# Output of a DFT surrogate for known or invented materials (not first-principles results)

When the half-Heusler YPtSb(110)/tetragonal MgF2(110) interface is calculated with ML-r²SCAN+rVV10 (remark: this method failed a lab check), the work of separation is 0.74 J/m².
We ran ML-PBEsol on a Ga2B3(01-12) slab (space group P-3m1) and found that its surface energy is 1.05 J/m².